Calculated results with some random noise added

We ran approximate HSE06 on Ba on Hf's site next to F on O's site in monoclinic HfO2 (remark: the host may rearrange around Ba_Hf–F_O(+1)) and found that its E_C − ε(+1/-1) is 4.41 eV.